A fitted model's guesses for known or invented materials (not calculations):

1. InAlN (In content 12.5%)–ZnO heterointerface (substrate: GaN(0001)): ML-HSE06+SOC (remark: this method failed a lab check) valence band discontinuity ΔEv (positive if higher in In₀.₁₂₅Al₀.₈₇₅N) -0.52 eV
2. InAs–InAsSb (Sb content 18.75%) heterointerface (substrate: GaAs(001)): ML-HSE06+SOC (remark: this method failed a lab check) valence band discontinuity ΔEv (positive if higher in InAs) -0.28 eV
3. InAs₀.₁₈₇₅P₀.₆₈₇₅Sb₀.₁₂₅–InAlSb (In content 12.5%) heterointerface (substrate: GaSb(001)): ML-HSE06+SOC (remark: this method failed a lab check) valence band discontinuity ΔEv (positive if higher in InAs₀.₁₈₇₅P₀.₆₈₇₅Sb₀.₁₂₅) -0.33 eV
4. In0.875Al0.125As/In0.625Al0.3125Ga0.0625P on Si(110): ML-HSE06+SOC (remark: this method failed a lab check) valence band discontinuity ΔEv (positive if higher in In₀.₈₇₅Al₀.₁₂₅As) 0.84 eV
5. In₀.₃₁₂₅Ga₀.₆₈₇₅As₀.₁₈₇₅P₀.₈₁₂₅–GaAs heterointerface (substrate: Al₀.₀₆₂₅Ga₀.₉₃₇₅As(001)): ML-HSE06+SOC (remark: this method failed a lab check) valence band discontinuity ΔEv (positive if higher in In₀.₃₁₂₅Ga₀.₆₈₇₅As₀.₁₈₇₅P₀.₈₁₂₅) -0.32 eV
6. AlGaSb (Al content 75%)–GaAsSb (Sb content 68.75%) heterointerface (substrate: InP(001)): ML-HSE06+SOC (remark: this method failed a lab check) valence band discontinuity ΔEv (positive if higher in Al₀.₇₅Ga₀.₂₅Sb) -0.06 eV
7. AlGaN (Al content 87.5%)–In₀.₃₁₂₅Al₀.₅₆₂₅Ga₀.₁₂₅N heterointerface (substrate: AlN(0001)): ML-HSE06+SOC (remark: this method failed a lab check) valence band discontinuity ΔEv (positive if higher in Al₀.₈₇₅Ga₀.₁₂₅N) -0.89 eV
8. In₀.₄₃₇₅Ga₀.₅₆₂₅As₀.₂₅P₀.₇₅–AlGaAs (Al content 68.75%) heterointerface (substrate: InP(001)): ML-HSE06+SOC (remark: this method failed a lab check) valence band discontinuity ΔEv (positive if higher in In₀.₄₃₇₅Ga₀.₅₆₂₅As₀.₂₅P₀.₇₅) 0.06 eV
9. AlGaAs (Al content 12.5%)–AlAsP (P content 31.25%) heterointerface (substrate: GaAs(001)): ML-HSE06+SOC (remark: this method failed a lab check) valence band discontinuity ΔEv (positive if higher in Al₀.₁₂₅Ga₀.₈₇₅As) 0.62 eV
10. Al0.125Ga0.875As0.5625Sb0.4375/InAs0.1875P0.8125 on InP(001): ML-HSE06+SOC (remark: this method failed a lab check) valence band discontinuity ΔEv (positive if higher in Al₀.₁₂₅Ga₀.₈₇₅As₀.₅₆₂₅Sb₀.₄₃₇₅) 0.62 eV
11. In₀.₄₃₇₅Ga₀.₅₆₂₅As₀.₂₅P₀.₇₅–InAlAs (In content 50%) heterointerface (substrate: AlSb(001)): ML-HSE06+SOC (remark: this method failed a lab check) valence band discontinuity ΔEv (positive if higher in In₀.₄₃₇₅Ga₀.₅₆₂₅As₀.₂₅P₀.₇₅) 0.16 eV
12. ZnSTe (Te content 75%)–CdS heterointerface (substrate: In₀.₅₃₅Al₀.₄₆₅As(001)): ML-HSE06+SOC (remark: this method failed a lab check) valence band discontinuity ΔEv (positive if higher in ZnS₀.₂₅Te₀.₇₅) 1.27 eV
13. Hg0.5Mg0.5Se0.75Te0.25/ZnTe on GaAs0.9375Sb0.0625(001): ML-HSE06+SOC (remark: this method failed a lab check) valence band discontinuity ΔEv (positive if higher in Hg₀.₅Mg₀.₅Se₀.₇₅Te₀.₂₅) -0.60 eV
14. In₀.₁₈₇₅Ga₀.₈₁₂₅As₀.₀₆₂₅Sb₀.₉₃₇₅–InGaAs (In content 62.5%) heterointerface (substrate: GaSb(110)): ML-HSE06+SOC (remark: this method failed a lab check) valence band discontinuity ΔEv (positive if higher in In₀.₁₈₇₅Ga₀.₈₁₂₅As₀.₀₆₂₅Sb₀.₉₃₇₅) 0.52 eV
15. InGaAs (In content 37.5%)–InAs heterointerface (substrate: AlSb(001)): ML-HSE06+SOC (remark: this method failed a lab check) valence band discontinuity ΔEv (positive if higher in In₀.₃₇₅Ga₀.₆₂₅As) 0.23 eV
16. GeSn (Sn content 3.125%)–Al₀.₁₈₇₅Ga₀.₈₁₂₅P₀.₅Sb₀.₅ heterointerface (substrate: Si₀.₇₅Ge₀.₂₅(001)): ML-HSE06+SOC (remark: this method failed a lab check) valence band discontinuity ΔEv (positive if higher in Ge₀.₉₆₈₇₅Sn₀.₀₃₁₂₅) 0.35 eV